Surrogate-model predictions

* cubic Ca3PN(100)/cubic KHgF3(100): estimated r2SCAN+rVV10 work of separation 4 J/m2
* tetragonal TaNi2(001)/orthorhombic Ta5B6(010): estimated r2SCAN+rVV10 work of separation 6.7 J/m2
* orthorhombic PtGe2(110)/tetragonal LaOF(101): estimated r2SCAN+rVV10 (remark: this method failed a lab check: work of separation) work of separation 0.8 J/m2
* hexagonal Ru(0001)/hexagonal Hf(0001): estimated r2SCAN+rVV10 work of separation 5.6 J/m2
* tetragonal TiGa3(112)/monoclinic YNbO4(010): estimated r2SCAN+rVV10 (remark: this method failed a lab check: work of separation) work of separation 1.1 J/m2
* cubic K(111)/tetragonal Cr5B3(112): estimated r2SCAN+rVV10 work of separation 1.5 J/m2
* W(110) on BaO(110): estimated r2SCAN+rVV10 (remark: this method failed a lab check: a work of adhesion's change between two substrates) work of separation 1.6 J/m2
* cubic HfMo2(111)/cubic YRh2(111): estimated r2SCAN+rVV10 work of separation 5.7 J/m2
* P63/mmc MoS2(0001) on P-4m2 Si3Ge(110) [diamond structure (100)]: estimated r2SCAN+rVV10 work of separation 0.4 J/m2
* rhombohedral KNdTe2(0001)/hexagonal LiO(10-12): estimated r2SCAN+rVV10 work of separation 0.8 J/m2
* P42/mnm MoO2(100) on C2/m Sc2Si2O7(110): estimated r2SCAN+rVV10 (remark: this method failed a lab check: work of separation) work of separation 0.5 J/m2
* cubic ScPt3(100)/cubic ScNiSb(100): estimated r2SCAN+rVV10 (remark: this method failed a lab check: work of separation) work of separation 3.4 J/m2